Surrogate-model predictions

Calculations on a Te–F defect pair (Te_O–F_i) in cubic Sc2O3 with ML-predicted DFT-HSE06 yield a pairing energy for Te_O^{0} + F_i^{-1} -> (Te_O–F_i)^{-1} (positive = bound) of 0.66 eV.
Calculations on Mo on Ga's site next to Zn on Ga's site in β-Ga2O3 (space group C2/m) with ML-predicted DFT-HSE06 yield a pairing energy for neutral defects (positive = bound) of 2.68 eV.
Calculations on a Mo–H defect pair (Mo_Hf–H_i) in o-HfO2 (space group Pca21) with estimated DFT-HSE06 yield a pairing energy for Mo_Hf^{0} + H_i^{-1} -> (Mo_Hf–H_i)^{-1} (positive = bound) of 0.29 eV.
With estimated DFT-HSE06, we obtain for Si on Al's site next to interstitial Mn in wurtzite AlN (space group P63mc) a pairing energy for neutral defects (positive = bound) of 1.08 eV.
With estimated DFT-HSE06, we obtain for B on Si's site next to interstitial Cl in diamond cubic Si (space group Fd-3m) a pairing energy for B_Si^{-1} + Cl_i^{+1} -> (B_Si–Cl_i)^{0} (positive = bound) of 0.77 eV.
With surrogate DFT-HSE06, we obtain for Ga on Ge's site next to Li on Ge's site in diamond-cubic Ge (space group Fd-3m) a pairing energy for Ga_Ge^{-1} + Li_Ge^{-1} + h⁺ -> (Ga_Ge–Li_Ge)^{-1} (positive = bound) of 0.41 eV.
Calculations on a Ge–W defect pair (GeB–WB) in cubic BAs (space group F-43m) with ML-DFT-HSE06 yield a pairing energy for Ge_B^{+1} + W_B^{0} + e⁻ -> (Ge_B–W_B)^{0} (positive = bound) of 0.21 eV.
Calculations on a C–Na defect pair (CO–NaIn) in bixbyite In2O3 (space group Ia-3) with ML-DFT-HSE06 yield a pairing energy for C_O^{+6} + Na_In^{-2} -> (C_O–Na_In)^{+4} (positive = bound) of 4.84 eV.
Calculations on a Re–Sn defect pair (ReZn–SnZn) in ZnSe with ML-DFT-HSE06 yield a pairing energy for Re_Zn^{+1} + Sn_Zn^{+2} -> (Re_Zn–Sn_Zn)^{+3} (positive = bound) of -0.51 eV.
With ML-DFT-HSE06, we obtain for a Ge–Sc defect pair (GeHf–ScZr) in ZrHfO4 (space group Pc) (ordered mixed crystal) a pairing energy for Fermi level at the host's own trapped hole's level (positive = bound) of 0.16 eV.
With ML-DFT-HSE06, we obtain for a W–Cu defect pair (W_Ti–Cu_i) in rutile TiO2 (space group P42/mnm) a pairing energy for W_Ti^{+2} + Cu_i^{+3} -> (W_Ti–Cu_i)^{+5} (positive = bound) of -0.06 eV.
With ML-predicted DFT-HSE06, we obtain for a Na–Se defect pair (NaSn–SeO) in rutile SnO2 (space group P42/mnm) a pairing energy for Na_Sn^{-1} + Se_O^{0} -> (Na_Sn–Se_O)^{-1} (positive = bound) of 2.81 eV.
Calculations on an Al–F defect pair (AlB–FN) in h-BN with ML-estimated DFT-HSE06 yield a pairing energy for Al_B^{0} + F_N^{+1} -> (Al_B–F_N)^{+1} (positive = bound) of 2.04 eV.
Calculations on a Pt–Zn defect pair (PtSi–ZnSi) in 4H-SiC (space group P63mc) with ML-DFT-HSE06 yield a pairing energy for Pt_Si^{0} + Zn_Si^{0} -> (Pt_Si–Zn_Si)^{0} (positive = bound) of 0.92 eV.
Calculations on a Cu–Ti defect pair (CuAl–TiAl) in θ-Al2O3 (space group C2/m) with surrogate DFT-HSE06 yield a pairing energy for neutral defects (positive = bound) of 2.87 eV.
With surrogate DFT-HSE06, we obtain for an O–Sn defect pair (OZr–SnZr) in monoclinic ZrO2 (space group P21/c) a pairing energy for O_Zr^{+2} + Sn_Zr^{0} -> (O_Zr–Sn_Zr)^{+2} (positive = bound) of 0.45 eV.